Surrogate-model predictions

| Crystal | Symmetry | System | Method | Remark | Result |
|---|---|---|---|---|---|
| monoclinic hafnium oxide | P21/c | beryllium–vacancy complex (Be(Hf)–V(O)) | ML-predicted DFT-HSE06 | - | binding energy of the complex (> 0 is attractive) for neutral pair from neutral constituents 7.14 eV |
| Y2O3 | Ia-3 | Cl migration by the vacancy mechanism, bixbyite, on O's site, paired with a vacancy of O, charge +1 | ML-DFT-r2SCAN | - | migration barrier 2.51 eV |
| alpha-quartz silica | - | copper–germanium complex (Cu(Si)–Ge(Si)) | estimated DFT-HSE06 | shallow levels aren't counted | transition level ε(-2/-3) measured down from the CBM 2.82 eV |
| sapphire (alumina) | - | fluorine–iron complex (F(O)–Fe(Al)) | ML-predicted DFT-HSE06 | shallow levels aren't counted | acceptor ionization energy (0/-1) 6.82 eV |